Output of a DFT surrogate (not simulated directly):

| Compound | Space group | Case | Theory | Remark | Result |
|---|---|---|---|---|---|
| potassium chloride (110)/lanthanum oxysulfide (0001) heterojunction, fit 2 | - | - | ML-r2SCAN+rVV10 with HSE06 band edges | - | valence-band offset (KCl minus La2O2S) -1.98 eV |
| MgBeAlPBr4(010) | P2_1/c, No. 14 | - | ML-r²SCAN | - | ionisation energy 6.29 eV |
| Zn0.3125Cd0.6875Se/In0.1875Al0.8125As on In0.125Al0.875Sb(001) | - | - | ML-HSE06 + spin-orbit coupling | this method failed a lab check | conduction-band offset (In0.1875Al0.8125As minus Zn0.3125Cd0.6875Se) 0.54 eV |
| KBa2SbS5 | I4/mcm, No. 140 | - | ML-r2SCAN+rVV10 | - | shear modulus μ 19.6 GPa |
| glassy Se33Si47Ti20 | - | - | ML-r2SCAN+rVV10 | a learned potential made the glass | mass per unit volume 3.56 g/cm^3 |
| KSb0.5Ta0.5O3/YSc0.25Al0.75O3 interface, pseudomorphic on LaAlO3(001) | - | - | an ML model of a dielectric-dependent hybrid + spin-orbit coupling | this method failed a lab check | conduction-band offset (YAl0.75Sc0.25O3 minus KTa0.5Sb0.5O3) 1.92 eV |
| glassy WO3-HfO2-ZrO2 (40 mol% HfO2 and 20 mol% ZrO2, balance WO3) | - | - | ML-r2SCAN+rVV10 | a learned potential made the glass | elastic modulus (E) 75 GPa |
| Cu2MgCa3O8 | P4_332, No. 212 | - | ML-PBEsol+U | without LO-TO splitting | ω_max(Γ) 692 1/cm |
| ErCoZn(001) | P4/nmm, No. 129 | - | ML-r²SCAN | - | specific surface energy 0.95 J m-2 |
| Sr2Mg6Ag3 | P-62m, No. 189 | - | ML-r²SCAN | - | plasma frequency ωp 4.73 eV |
| SrGa2 | P6/mmm, No. 191 | - | ML-r²SCAN | - | average linear thermal expansion coefficient at 300 K 14.8 ×10⁻⁶ K⁻¹ |
| 3C-SiC (100) contacted by AuCu3 | - | - | ML-r2SCAN with HSE06 band edges | this method failed a lab check | Schottky barrier to the conduction band 0.53 eV |
| Ca4Nb6O19 | I23, No. 197 | - | ML-r²SCAN | - | effective hole mass 3.9 m₀ |
| glassy Sb7Te93 | - | - | an ML model of a learned potential | - | density (d) 5.99 g/cm^3 |
| amorphous Ta10Te37Ge53 | - | - | ML-r2SCAN+rVV10 | a learned potential made the glass | mass per unit volume 6.03 g/cm^3 |
| thorium tetrachloride (101)/germanium (110) stack, fit 2 | - | - | ML-r2SCAN+rVV10 | this method failed a lab check | interfacial work of separation 0.37 J m-2 |
| Tc3Au2 | R-3m, No. 166 | - | ML-r²SCAN | - | E_form 0.10 eV atom⁻¹ |
| V4CuAuC2 | P4mm, No. 99 | - | ML-r²SCAN | - | plasma frequency ωp 3.08 eV |
| Mg2CdAs2(0001) | P3m1, No. 156 | from the bulk band edges | ML-r2SCAN+rVV10 | - | ionisation energy 4.08 eV |
| BaSb2MoPt(001) | P4_2/mmc, No. 131 | - | ML-r2SCAN+rVV10 | - | work function 2.03 eV |
| Mn2Au2Zn3 | R-3m, No. 166 | - | ML-r²SCAN | - | E_form -0.19 eV atom⁻¹ |
| TaVSe3 | C2/m | (100) surface | ML-r2SCAN+rVV10 | - | work function 5.01 eV |
| RuSb on c-BN(110) | - | - | ML-r2SCAN with HSE06 band edges | this method failed a lab check | Schottky barrier to the conduction band 3.03 eV |
| glassy SiO2-Al2O3-Ta2O5 (16.6 mol% Al2O3 and 15.9 mol% Ta2O5, balance SiO2) | - | - | ML-r2SCAN+rVV10 | a learned potential made the glass | elastic modulus (E) 73 GPa |